Values estimated by a neural network for materials that may not exist (not calculations):

Calculations on dichromium tritelluride (Cr2Te3) in R-3, #148 with ML-r2SCAN yield a Debye temperature of the mean phonon frequency of 270 K.